Estimated by a model fitted to DFT

Calculations on P63mc ZnO(11-20) on Fm-3m TmN(100) with ML-r²SCAN+rVV10 yield a work of separation of 1.4 J/m².

Calculations on the R-3m Ti5Al2C3(0001)/R-3m diyttrium carbide (0001) interface with ML-r²SCAN+rVV10 yield a work of separation of 2.6 J/m².

With ML-r²SCAN+rVV10, we obtain for the P42/mnm tin dioxide (110)/F-43m boron phosphide (110) interface a work of separation of 1.5 J/m².

Calculations on I-43d Y2C3(100) on Fm-3m YP(100) with ML-r²SCAN+rVV10 yield a work of separation of 1.4 J/m².

With ML-r²SCAN+rVV10, we obtain for Fm-3m Xe(110) on P212121 BaSiO3(001) a work of separation of 0.2 J/m².

With ML-r²SCAN+rVV10, we obtain for the F-43m cadmium selenide (110)/F-43m ScPtSb(100) interface a work of separation of 0.9 J/m².

Calculations on C2/m MnPS3(001) on F-43m InP(110) with ML-r²SCAN+rVV10 yield a work of separation of 0.2 J/m².

Calculations on the Pnma thorium disulfide (001)/Fd-3m carbon(111) interface with ML-r²SCAN+rVV10 yield a work of separation of 2.5 J/m².

Calculations on the P42/mnm magnesium hydride (100)/P2/c Lu2WO6(001) interface with ML-r²SCAN+rVV10 yield a work of separation of 1.7 J/m².

With ML-r²SCAN+rVV10, we obtain for the Pm-3m Ti3AlC(110)/Pm-3m cesium bromide (100) interface (remark: this method failed a lab check: work of separation) a work of separation of 0.7 J/m².

With ML-r²SCAN+rVV10, we obtain for the F-43m zinc sulfide (110)/Pnma antimony trisulfide (101) interface a work of separation of 0.3 J/m².

Calculations on the Pm-3m MgPd(100)/R-3m antimony telluride (0001) interface with ML-r²SCAN+rVV10 (remark: this method failed a lab check: work of separation) yield a work of separation of 1.3 J/m².